Surrogate-model predictions

Compound & Method & Remark & Interfacial work of separation [J/m²] \\
\hline
orthorhombic Ta$_3$N$_5$(001)/orthorhombic Sr$_2$Si(100) interface & ML-r²SCAN+rVV10 & - & 1.76 \\
film of TiAl(101) on GaN(10$\bar{1}$0) & ML-r²SCAN+rVV10 & this method failed its lab check & 2.9 \\
Fm-3m BaS(100) on R3m MoS2(0001) & ML-r²SCAN+rVV10 & - & 0.36 \\
rhombohedral RbTmO$_2$(0001)/trigonal CaMg$_2$As$_2$(0001) interface & ML-r²SCAN+rVV10 & - & 0.26 \\